Machine-learning estimates, not calculations

ML-estimated HSE06 run on α-quartz SiO2, Sr substituting for Si with substitutional P on the Si site as its nearest neighbour finished: E_B (neutral) = 5.93 eV